ML estimates (not calculations)

ML-r2SCAN run on calcium titanium arsenide (Ca4TiAs4) (#225) finished: average linear thermal expansivity at T = 300 K = 11.6 ppm/°C
ML-r²SCAN, quasi-harmonic to first order run on YGeVO6 (R32) finished: average linear CTE at 300 K (r2SCAN) = 7.0 ppm/°C
ML-r2SCAN run on barium aluminum tantalum oxide (Ba2AlTaO6) (#225) finished: average linear thermal expansivity at T = 300 K = 8.6 ppm/°C
ML-r²SCAN, quasi-harmonic to first order run on copper lead oxide (CuPbO3) (#62) finished: average linear CTE at 300 K (r2SCAN) = 8.7 ppm/°C
ML-r²SCAN, quasi-harmonic to first order run on protactinium iridium antimonide (Pa3Ir3Sb4) (#220) finished: average linear CTE at 300 K (r2SCAN) = 9.5 ppm/°C
ML-r2SCAN run on Au5 Bi4 Pa1 Pt2 Sn1 (#8) finished: average linear thermal expansivity at T = 300 K = 13.7 ppm/°C
ML-r²SCAN, quasi-harmonic to first order run on intermetallic Ir3Zr2 (#164) finished: average linear CTE at 300 K (r2SCAN) = 7.8 ppm/°C
ML-r²SCAN, quasi-harmonic to first order run on titanium tantalum zinc carbide (TiTaZnC) (#186) finished: average linear CTE at 300 K (r2SCAN) = 7.2 ppm/°C